Estimated by a model fitted to DFT

Rb₂Se(110) on CuAlSe₂(110)
functional: estimated r²SCAN+rVV10
W_sep: 0.84 J/m2

ZrW₂(110) on Sr(0001)
functional: estimated r²SCAN+rVV10
W_sep: 2.26 J/m2

Hf₂N₂S(011̄1) on SnO(001)
functional: estimated r²SCAN+rVV10
W_sep: 0.27 J/m2

CsS(011) on CuGaS₂(101)
functional: estimated r²SCAN+rVV10
W_sep: 0.73 J/m2